compound	symmetry	case	functional	result
manganese	I-43m	dilute-limit Au incorporation	ML-DFT-r2SCAN	heat of solution from its element -0.39 eV
Co2S3O8	C2/c	at 300 K	ML-DFT-r2SCAN	isotopically pure lattice thermal conductivity 1.98 W/(m K)
Y2Pt4Ga3Si	P-4m2	(114) surface	ML-DFT-r2SCAN	surface energy 1.32 J/m2
La14Ti12O45	P312	-	ML-G0W0 with spin-orbit coupling	predicted band gap 4.48 eV